Estimates, from a fitted model

Columns: ML-estimated enthalpy of formation [eV per atom]; ML-estimated thermal conductivity [W/(m K)]
InAuSe2: -0.35 1.68
BaNaF3 (barium sodium fluoride): -3.7 2.69
intermetallic Cu2Sn: -0.05 90
RbPb2I5 (rubidium lead iodide): -0.9 0.334
CeTeBr: -2.0 1.09
FeMg6: 0.05 18.7
Gd4As3: -1.4 2.09
H2MoO3: -1.5 6.3
K3CaP3O10: -2.8 1.44
Mg2PdI4Cl4: -1.1 1.16
Ca7H12Cl2: -1.0 3.38
MoCa2O5 (molybdenum calcium oxide): -2.8 2.94
Rb2AgLuBr6: -1.8 0.436
Ni2RuRh4Se10 (nickel ruthenium rhodium selenide): -0.43 1.47
cubic MnCr2Se4 (manganese chromium selenide) [Fd-3m, #227]: -0.77 3.09
HfGe3: -0.43 21.9